Predictions of a model fitted to DFT for materials that may not exist (not first-principles results)

CuPtTi in Cmcm, orthorhombic | ML-DFT-r2SCAN | tensile modulus: 180 GPa
V4Mn3Cs3O16 in P-1, triclinic | ML-r2SCAN+U | estimated Eg (with SOC): 1.24 eV